Estimates, from a fitted model

The ML-estimated bulk modulus K of K₃ScGaBiSe₆ is 37 GPa at ambient temperature.
The ML-estimated band-gap energy of Sb2S2.8Se0.2 is 1.53 electron volts at ambient temperature.
The ML-estimated band-gap energy of Fe₀.₅₃Ga₀.₃₇Al₀.₁As₀.₉₉P₀.₀₁ is 0.22 electron volts at ambient temperature.
The ML-estimated second-order elastic constant C11 of Zn₂Se (P6₃/mmc) is 90 GPa at ambient temperature.
The ML-estimated Young's modulus E of Nb₀.₉₈Mn₀.₀₂ is 78 GPa at ambient temperature.
The ML-estimated volume per atom of Cu0.5Al1.5S1.9 is 18.29 Å³ per atom at ambient temperature.
The ML-estimated bulk modulus K of TbH3 is 71 GPa at ambient temperature.
The ML-estimated band-gap energy of Cs₀.₉₅Rb₀.₀₅NiI₃ is 2.14 electron volts at ambient temperature.
The ML-estimated rigidity modulus of RbLaNb6Mo2O23 is 32.2 GPa at ambient temperature.
The ML-estimated band-gap energy of TlSnBiSe3 is 0.61 electron volts at ambient temperature.
The ML-estimated thermal conductivity of S2Fe12As7 (P-6) is 2.1 W/m·K at ambient temperature.
The ML-estimated Young's modulus E of La₀.₈₄Gd₀.₁₆ is 34 GPa at ambient temperature.
The ML-estimated band-gap energy of K4Sr0.9Ba0.1S3O12 is 7.05 electron volts at ambient temperature.
The ML-estimated formation enthalpy of Cs₅Se₆ is -1.15 eV/atom at ambient temperature.
The ML-estimated thermal conductivity of K4EuV2S8 is 1.0 W/m·K at ambient temperature.
The ML-estimated band-gap energy of Ga₁.₁Cu₀.₅₅S₂.₄₅ is 2.06 electron volts at ambient temperature.